Estimated by a model fitted to DFT

formula & theory & remark & interface separation energy [J/m2] \\
\hline
NaI (100) with a CrB (010) overlayer & estimated r²SCAN+rVV10 & this method failed a lab check: work of separation & 0.66 \\
InNbO4 (110) with an YPt2 (110) overlayer & estimated r²SCAN+rVV10 & this method failed a lab check: work of separation & 2.84 \\